Rough figures, taken from calculations and perturbed at random

| compound | system | theory | remark | result |
|---|---|---|---|---|
| cubic diamond (C) | phosphorus–arsenic defect pair (P_C–As_C) | approximate HSE06 hybrid DFT | As_C–P_C(-1) has rearranged away from the named sites; the host may rearrange around As_C–P_C(-1) | binding energy (> 0 is attractive) for (As_C–P_C)′ from As_C× + P_C× + e⁻ 2.46 eV |
| beta-Ga2O3 | zinc–indium defect pair (Zn_Ga–In_Ga) | approximate HSE06 hybrid DFT | - | binding energy (> 0 is attractive) for Fermi energy at mid-gap -0.32 eV |
| rhombohedral perovskite LaAlO3 | nitrogen–calcium defect pair (N_O–Ca_La) | approximate HSE06 hybrid DFT | Ca_La–N_O(+6) may not be converged | binding energy (> 0 is attractive) for (Ca_La–N_O)•••••• from Ca_La• + N_O•••• + h⁺ 2.47 eV |
| cubic In2O3 | magnesium–carbon defect pair (Mg_In–C_O) | approximate HSE06 hybrid DFT | C_O–Mg_In(+3) has rearranged away from the named sites | binding energy (> 0 is attractive) for neutral defects 3.33 eV |